# Surrogate-model predictions for materials that may not exist (not calculations)

compound, space group, method, predicted bandgap energy [eV]
Zr15PtO32, "P1, no. 1", ML-DFT-HSE06, 4.0
FrK8Tl7Si8O24, "P-1, no. 2", ML-DFT-HSE06, 3.8
Cs2SrHg2Te6, "C2/m, no. 12", ML-DFT-HSE06, 1.1
ZnNiF4, "P-1, no. 2", ML-DFT-HSE06, 5.8